Machine-learning estimates for possibly hypothetical materials (not first-principles results):

Compound; Symmetry; Method; c-axis hole mass mh,c [m0]
Al6ZnHg2Te12; R-3m; ML-r²SCAN+rVV10; 5.4
CH3Br3Sn; Pnma; ML-r²SCAN+rVV10; 3.2
Sr3SnTa2O9; P-3m1; ML-r2SCAN meta-GGA; 0.76
AgAlZrS4; P4/nbm; ML-r2SCAN meta-GGA; 0.97
CaGe(WO4)3; R3c; ML-r2SCAN meta-GGA; 5.9
LiAgS; Pmn21; ML-r2SCAN meta-GGA; 0.81
Tb2WO6; C2/c; ML-r2SCAN meta-GGA; 1.10
P2S3; R-3m; ML-r²SCAN+rVV10; 1.27
RbScCu2S6; R3; ML-r²SCAN+rVV10; 4.9
MgCr3S4; C2/c; ML-r2SCAN meta-GGA; 2.35
NiFeAs4O12; Cmmm; ML-r²SCAN+U; 14.9
GdCr2NiMoO10; Cm; ML-r²SCAN+U; 8.6
ordered MnI0.5Br1.5; P-3m1; ML-r²SCAN+U+rVV10; 4.2
EuSbO2Cl; Cmcm; ML-r2SCAN meta-GGA; 28.6
RaMnF6; R-3m; ML-r²SCAN+U; 7.2
RbIO4; P21/c; ML-r2SCAN meta-GGA; 17.1
SnIrVCl6; P312; ML-r²SCAN+U+rVV10; 2.04
C6H2N2S2; P-1; ML-r²SCAN+rVV10; 2.30
KLuBr4; Pbcn; ML-r²SCAN+rVV10; 4.8
Na3Ac2(BO3)3; Amm2; ML-r2SCAN meta-GGA; 5.7
BaMg2P2O8; I-42d; ML-r2SCAN meta-GGA; 10.0
HgMnO2I; Cmcm; ML-r2SCAN meta-GGA; 1.12
Ba3MgSnGeO9; P21; ML-r2SCAN meta-GGA; 6.6
Cs2NaInGe2; P212121; ML-r2SCAN meta-GGA; 2.28
Ag2NiTi2Se6; P-31m; ML-r2SCAN meta-GGA; 1.08
Na3Sr3GaSb4; P63mc; ML-r²SCAN+rVV10; 0.152
BaInAsTe; Pmc21; ML-r²SCAN+rVV10; 0.63
Sb2Te2Se; R3m; ML-r²SCAN+rVV10; 0.298
K2Ga2Sb3; P21/c; ML-r²SCAN+rVV10; 0.56
Hf2Be2Zn3Cu4Te8Se3; P-1; ML-r2SCAN meta-GGA; 0.95
KTc(O2)2NCl; P212121; ML-r2SCAN meta-GGA; 25.2
PrYSb2O8; I-4; ML-r2SCAN meta-GGA; 8.5